Rough figures, taken from calculations and perturbed at random.

Note that the approximate r2SCAN+rVV10 work of separation W$_{sep}$ for TiPtSn(110) with a Sr$_{2}$B$_{2}$O$_{5}$(001) overlayer is 1.4 J/m^2.
Applied to the Ag(001)/SiO$_{2}$(0001) (quartz structure) interface (remark: this method failed a lab check: a work of adhesion's change between two substrates), approximate r2SCAN+rVV10 gives the work of separation W$_{sep}$ as about 0.94 J/m^2.
Next is AlAs(110) with a V$_{3}$Sn(110) overlayer (remark: this method failed a lab check: work of separation), where approximate r2SCAN+rVV10 puts the work of separation W$_{sep}$ at about 3.64 J/m^2.
With exchange and correlation described by approximate r2SCAN+rVV10, the work of separation W$_{sep}$ for I-42d ZnSnAs2(100) on P21/c TlAsS2(001) is 0.36 J/m^2.
In this work, the work of separation W$_{sep}$ for the Ru(0001)/Si$_{2}$N$_{2}$O(010) (sinoite structure) interface (remark: this method failed its lab check) at the approximate r2SCAN+rVV10 level is about 3.0 J/m^2.
The entry for RuP$_{2}$(101) with a Ru(10$\bar{1}$0) overlayer (remark: this method failed a lab check: work of separation) records the approximate r2SCAN+rVV10 work of separation W$_{sep}$ as about 4.82 J/m^2.
As for P-3m1 Pr2O2S(0001) on R-3m RbLuO2(0001), the work of separation W$_{sep}$ with approximate r2SCAN+rVV10 comes out at about 0.06 J/m^2.
We report the approximate r2SCAN+rVV10 work of separation W$_{sep}$ for the Ru(0001)/HfO$_{2}$(001) (tetragonal zirconia structure) interface (remark: this method failed a lab check: a work of adhesion's change between two substrates) as 1.9 J/m^2.
Based on approximate r2SCAN+rVV10, the work of separation W$_{sep}$ for MgAl$_{2}$O$_{4}$(110) with a WSi$_{2}$(001) overlayer (remark: this method failed a lab check: work of separation) is estimated at about 1.6 J/m^2.
System: CdCl$_{2}$(0001) with an As(0001) overlayer (remark: this method failed a lab check: work of separation); functional: approximate r2SCAN+rVV10; work of separation W$_{sep}$: about 0.1 J/m^2.
